crystal	space group	system	functional	remark	result
Rb3ReO5 (rubidium rhenium oxide)	P-3	(11-20) facet	ML-DFT (r2SCAN)	-	ionization potential 4.08 eV
SrFe2P4	C2	-	ML-DFT (r2SCAN)	-	plasma frequency 1.25 eV
intermetallic YTh5	P-3m1	-	ML-DFT-PBEsol	-	resistivity at 300 K 35.4 μΩ cm
R32 Ni3Se2(01-12) on Ia-3 Y2O3(110)	-	-	ML-r2SCAN+rVV10 with HSE06 band edges	this method failed a lab check	electron barrier 2.77 eV
Ca2AcSbO6	P21/c	Ac/Sb site exchange, charge: 0	ML-r2SCAN+U	-	energy to exchange two nearby atoms 3.07 eV
GdGaO3 (100) on cubic SrZrO3 (110)	-	-	ML-r2SCAN+rVV10 with HSE06 band edges	4f levels left out	valence offset (film less substrate) -0.30 eV
ScSbTe3	Pnma	-	ML-HSE06+D3	-	formation energy -0.76 eV per atom
GaAs (100) covered by TiW (110) [bcc (110)], lattice match 2	-	-	ML-r2SCAN+rVV10	this method failed a lab check	work of separation 3.24 J/m²